Throughout this document, values are a machine-learned model's estimates of what the named functional would produce, not calculations or measurements. Some random noise has been added.

Note on the Sb_Si substitutional defect located at the Si(110)/Sr (fcc) boundary (remark: an idealized interface): segregation energy (negative when the best interface site is more stable than a site inside the semiconductor) with surrogate r2SCAN is -0.8 eV.
Turning to a complex of P on the N sublattice and a single Pt interstitial at nearest-neighbour separation in GaN (remark: all defects neutral), the surrogate HSE06 pair binding energy amounts to about 1.3 eV.
The interface segregation energy that surrogate r2SCAN assigns to the Lu5Si3/Ge(001) heterointerface hosting Nb at an interstitial site (remark: an idealized interface) is -2.4 eV.
The surrogate r2SCAN+rVV10 value of the relaxed interfacial work of separation for a layer of Au(111) on a substrate of Re-ended ReB2(0001) (rhenium diboride structure) with Si at a coverage of 0.43 ML sandwiched between them (remark: this method has passed no lab check, and failed one on pairs that react) is 2.9 J/m².
In the surrogate HSE06 description of the nearest-neighbour configuration of an interstitial Sc atom and Sc substituting for Ge in SiGe (F-43m), the binding energy (energy released when two neutral defects form a neutral pair) is 2.4 eV.
For the pair binding strength (energy by which the neutral pair lies below its separate neutral constituents) of a single Mn atom replacing Sn adjacent to the C-on-O substitution in SnO (P4/nmm), surrogate HSE06 yields about 2.1 eV.
Note that the surrogate HSE06 pair binding energy (neutral charge states, negative if unbound) for interstitial S in the first coordination shell of a single Co interstitial in β-Ga2O3 is 3.7 eV.
Turning to the B2In2V complex in silicon (remark: all defects neutral), the surrogate HSE06 total cluster binding energy amounts to about 4.6 eV.
Based on surrogate HSE06, the pair dissociation energy (energy needed to split the neutral pair into isolated neutral defects) for the H_Si substitutional defect as a nearest neighbour of interstitial Al in SiGe, ordered as zinc blende (the real alloy is random) is estimated at about 4.5 eV.
Turning to a pair of adjacent defects in SiGe (F-43m) comprising a single Br atom replacing Ge and the Al_i defect (remark: all defects neutral), the surrogate HSE06 defect-defect binding energy amounts to about 3.2 eV.
Using surrogate r2SCAN+rVV10, we find that the relaxed adhesion energy (work per area to split the interface, minimized over which surface keeps the impurity) for TiN(001) bonded to ζ-Fe2N-type Mo2C(111) with H at 6.1 atoms per nm² in between (remark: this method has passed no lab check, and failed one on pairs that react) is 1.9 J/m2.
Checked the surrogate HSE06 pair binding energy (energy of the isolated neutral defects minus that of the neutral pair) for an empty Zn lattice site and the Si_Zn substitutional defect in adjacent positions in the zinc-blende ZnTe lattice and got 2.9 eV.
Within surrogate r2SCAN, the work of separation for an interface holding S at a coverage of 0.62 ML between V(110) and rutile-type TiO2(100) (remark: not checked against measurements) comes to about 0.2 J/m2.
Applied to B at an interstitial site at the junction of ZrGe2 and Ge(001) (remark: an idealized interface), surrogate r2SCAN gives the interfacial segregation energy (energy at the preferred interface site, taking the semiconductor interior as zero) as about -3.0 eV.
